Estimated by a model fitted to DFT

| crystal | method | remark | work of separation [J/m²] |
|---|---|---|---|
| film of α-V2C(010) on hexagonal AlN(10-10) | ML-estimated r2SCAN+rVV10 | this method failed a lab check: work of separation | 3.61 |
| Fm-3m ZrN(100) on P63/mmc Ti3Al(10-10) | ML-estimated r2SCAN+rVV10 | - | 2.75 |
| film of spinel MgSc2S4(110) on monoclinic Cu2GeS3(010) | ML-estimated r2SCAN+rVV10 | - | 0.73 |
| film of tetragonal TaP(001) on ferroelectric orthorhombic ZrO2(100) | ML-estimated r2SCAN+rVV10 | this method failed a lab check: work of separation | 2.94 |
| film of cubic Pd3Sn(100) on orthorhombic PbBr2(001) | ML-estimated r2SCAN+rVV10 | this method failed a lab check: work of separation | 1.08 |
| Pm-3m TbHg(110) on Cmc21 BaZnF4(010) | ML-estimated r2SCAN+rVV10 | this method failed a lab check: work of separation | 0.87 |
| film of tetragonal ZrSiS(001) on cubic RbF(100) | ML-estimated r2SCAN+rVV10 | this method failed a lab check: work of separation | 0.25 |
| film of bcc Na(100) on cubic HfN(100) | ML-estimated r2SCAN+rVV10 | - | 0.59 |
| Fm-3m ScS(100) on Pm-3m CsAu(110) | ML-estimated r2SCAN+rVV10 | this method failed a lab check: work of separation | 0.47 |
| film of rhombohedral Ni3S2(10-11) on C15 YPt2(111) | ML-estimated r2SCAN+rVV10 | - | 2.6 |
| film of cubic Si(110) on cubic PbTiO3(100) | ML-estimated r2SCAN+rVV10 | - | 1.67 |
| P4/mmm FePt(001) on I4/mcm Zr2Si(101) | ML-estimated r2SCAN+rVV10 | - | 4.27 |
| film of hexagonal NbSe2(0001) on tetragonal AgLaOS(001) | ML-estimated r2SCAN+rVV10 | this method failed a lab check: work of separation | 0.9 |
| W(110) on OsO2(101) (rutile structure) | ML-estimated r2SCAN+rVV10 | this method has passed no lab check, and failed one on pairs that react | 4.53 |
| film of cubic LaNi2(110) on cubic ScF3(110) | ML-estimated r2SCAN+rVV10 | this method failed a lab check: work of separation | 1.08 |
| film of cubic TmAu(111) on trigonal MgBr2(0001) | ML-estimated r2SCAN+rVV10 | this method failed a lab check: work of separation | 0.61 |
| film of orthorhombic ScGe2(021) on trigonal Ge2Sb2Te5(0001) | ML-estimated r2SCAN+rVV10 | this method failed a lab check: work of separation | 0.5 |
| film of cubic K2PtCl6(100) on cubic AlAs(110) | ML-estimated r2SCAN+rVV10 | - | 0.29 |
| film of tetragonal Ti5Te4(110) on orthorhombic CaAg(001) | ML-estimated r2SCAN+rVV10 | - | 1.05 |
| Fd-3m LaRh2(110) on Fd-3m HfMo2(110) | ML-estimated r2SCAN+rVV10 | - | 5.13 |
| film of tetragonal CuAu(110) on AlB2-type YbSi2(10-11) | ML-estimated r2SCAN+rVV10 | - | 2.44 |
| Pm-3m LuMg(100) on Fm-3m Ca(111) | ML-estimated r2SCAN+rVV10 | - | 1.61 |
| film of hexagonal Be(0001) on γ-AgI(100) | ML-estimated r2SCAN+rVV10 | this method failed a lab check: work of separation | 0.66 |
| film of cubic Ir(110) on orthorhombic PtGe2(010) | ML-estimated r2SCAN+rVV10 | - | 3.63 |